Crystal & Space group & System & Functional & Result \\
\hline
V3Mn2Ti6C7 & C2/c & (11-1) face & ML-DFT (r2SCAN) & work function φ 3.73 eV \\
Sn3Al12Sm9Ge8 & I4/mmm & - & ML-DFT (r2SCAN) & G-modulus 49 GPa \\
OsPdSi3 & I4mm & - & ML-DFT (r2SCAN) & resistivity ρ at 300 K 27.8 micro-ohm cm \\
amorphous Si65Sc35 oxide & - & - & an ML model of a learned potential & mass per unit volume 2.65 g cm⁻³ \\